Rough figures, taken from calculations and perturbed at random

We ran approximate HSE06 hybrid DFT on a C_O-Mg_Hf pair in m-HfO₂ (remark: the host may rearrange around C_O–Mg_Hf(+4); C_O–Mg_Hf(+4) may not be converged) and found that its transition level below conduction band (+4/+2) is 3.19 eV.

When a Zn_Si-Cᵢ pair in Si is calculated with approximate HSE06 hybrid DFT (remark: Zn_Si–C_i(0) can rearrange into a lower defect; Zn_Si–C_i(0) has rearranged away from the named sites; the host may rearrange around Zn_Si–C_i(0); Zn_Si–C_i can rearrange into a lower defect), the transition level above valence band (0/-1) is 1.19 eV.

When an O_C-V_C pair in 3C-SiC in F4̄3m is calculated with approximate HSE06 hybrid DFT, the binding energy (positive if they attract) (O_C(+2) + v_C(+1) → O_C–v_C(+3)) is 0.21 eV.

We ran approximate HSE06 hybrid DFT on a La_Hf-Hᵢ pair in HfZrO₄ in Pc (ordered alloy structure) (remark: the host may rearrange around La_Hf–H_i(+2)) and found that its transition level above valence band (+2/+1) is 0.76 eV.

When a C_O-Ge_Ga pair in β-Ga₂O₃ is calculated with approximate HSE06 hybrid DFT, the binding energy (positive if they attract) (C_O(-1) + Ge_Ga(+1) → C_O–Ge_Ga(0)) is 0.8 eV.

When a La_Zr-N_O pair in baddeleyite (ZrO₂) is calculated with approximate HSE06 hybrid DFT, the binding energy (positive if they attract) (La_Zr(-1) + N_O(+2) → La_Zr–N_O(+1)) is 0.81 eV.

We ran approximate HSE06 hybrid DFT on a C_Al-Hᵢ pair in corundum (Al₂O₃) (remark: C_Al–H_i(-2) has rearranged away from the named sites; the host may rearrange around C_Al–H_i(-3)) and found that its transition level above valence band (-2/-3) is 6.56 eV.